Machine-learning estimates, not calculations

m-ZrO2, Cu_i–F_i by ML-predicted HSE06 → binding energy (neutral defects, > 0 is attractive) 4.02 eV
BAs (F-43m), Ti migration by the vacancy mechanism, zinc-blende, on B's site, paired with a vacancy of B, charge -2 by surrogate r2SCAN → migration barrier 3.78 eV
diamond cubic Si (Fd-3m), Au_Si–Zn_Si by ML-estimated HSE06 → binding energy (neutral defects, > 0 is attractive) 1.68 eV
HfO2 (Pca2_1), Br_O–N_i by ML-predicted HSE06 (remark: shallow levels aren't counted) → (+5/+4) level relative to the valence band maximum 0.3 eV